Estimates for ideal, clean interfaces

Within ML-estimated r2SCAN+rVV10, tetragonal NbIr(101) on top of tetragonal CuAu(101) is found to have an ideal work of separation of 3.2 J m⁻².